Rough figures, taken from calculations and perturbed at random

1. tungstenite (WS2) (space group P63/mmc), H_i interstitial beside Ta replacing a W atom: approximate HSE06 binding energy (positive if they attract) (Fermi level at the valence band's top) 0.51 eV
2. diamond cubic Si, complex of Sb at a site normally held by Si and Te occupying one Si site at nearest-neighbour separation: approximate HSE06 binding energy (Fermi level at the valence band's top) -0.48 eV
3. antiferrodistortive SrTiO3, Sc on Ti's site next to a vacancy of Sr: approximate HSE06 (remark: sensitive to the host's soft mode; the perfect host can distort, which the reference lacks) energy gain upon Sc_Ti(-1) + v_Sr(-2) → Sc_Ti–v_Sr(-3) -0.29 eV
4. wurtzite AlN, substitutional Zr on the Al site next to one N atom in an interstitial position: approximate HSE06 binding energy of the 0 complex 1.67 eV
5. cubic BN, O on N's site next to interstitial H: approximate HSE06 binding energy (positive if they attract) (O_N(+1) + H_i(+1) → O_N–H_i(+2)) -0.56 eV
6. rhombohedral LaAlO3 (space group R-3c), Si_Al substitution beside substitutional Si on the Al sublattice: approximate HSE06 binding energy, neutral complex from neutral partners -0.32 eV
7. wurtzite GaN, nearest-neighbour configuration of the C-on-N substitution and In at a site normally held by Ga: approximate HSE06 (remark: C_N–In_Ga(+5) may not be converged; the host may rearrange around C_N(+3)) binding energy of the complex formed via C_N(+3) + In_Ga(0) + 2 h⁺ → C_N–In_Ga(+5) 1.85 eV
8. diamond, Si_C substitutional defect next to Sn occupying one C site: approximate HSE06 E_B (neutral) -3.65 eV
9. monoclinic HfO2 (space group P21/c), Li interstitial beside Sr on the Hf site: approximate HSE06 (remark: the host may rearrange around Sr_Hf–Li_i(+2); a lower state of Sr_Hf–Li_i(+2) may be missing; the host may rearrange around Sr_Hf(+1)) pair binding energy (Sr_Hf(+1) + Li_i(+1) → Sr_Hf–Li_i(+2)) 0.48 eV
10. 4H-SiC, beryllium substituting for silicon next to magnesium on the silicon site: approximate HSE06 neutral complex dissociation energy 1.24 eV
11. beta-Ga2O3 (space group C2/m), Be_Ga-Li_Ga complex: approximate HSE06 binding energy of the 0 complex 0.69 eV
12. zinc-blende CdTe (space group F-43m), Ga at a Cd site paired with P in place of one Te atom: approximate HSE06 pair binding energy (Ga_Cd(+1) + P_Te(-1) → Ga_Cd–P_Te(0)) 0.56 eV